# Machine-learning estimates for materials that may not exist

According to ML-HSE06, Tm₃ScS₆ (thulium scandium sulfide) in F4̄3m, #216 has an optical dielectric constant of 5.25.